Within ML-r2SCAN+rVV10, Rb2SnBr4 in Cmmm, no. 65 is found to have a shear modulus of 6.0 GPa. Within ML-r²SCAN, Ti3Al22GaNi5Ge3 in P1, no. 1 is found to have a shear modulus of 74 GPa. TiFeIrZn in Fmmm, no. 69 was studied in ML-r²SCAN, where its shear modulus equals 68 GPa. Within ML-r²SCAN, ordered CsBaZr0.5Ti0.5TaSe6 in R-3m, no. 166 is found to have a shear modulus of 13.9 GPa. Within ML-r²SCAN, Mn4ON3 in Pm-3m, no. 221 is found to have a shear modulus of 107 GPa. Within ML-r²SCAN, ScMgGaAl in Pmmm, no. 47 is found to have a shear modulus of 63 GPa. MgSnP in P4/nmm, no. 129 was studied in ML-r2SCAN+rVV10, where its shear modulus equals 27.1 GPa. Within ML-r2SCAN+rVV10, PtO3Te2 in C2/m, no. 12 is found to have a shear modulus of 18.8 GPa.